A fitted model's guesses for known or invented materials (not simulated directly).

* SrxCa1−xSnO3 (x = 0.5)/BiAlxSc1−xO3 (x = 0.25) heterostructure on a (001) SrZrO3 substrate: an ML model of a dielectric-dependent hybrid + spin-orbit coupling (remark: this method failed a lab check) conduction band offset of BiAl0.25Sc0.75O3 with respect to Sr0.5Ca0.5SnO3 0.5 eV